Estimated by a model fitted to DFT

β-Ga2O3 in C2/m, complex of a Cl substitutional on O and a vanadium interstitial by ML-predicted HSE06 hybrid DFT => pair binding energy (> 0 is attractive) for (Cl_O–vanadium_i) (q = +2) formed from Cl_O (q = +1) + vanadium_i (q = +1) -0.43 eV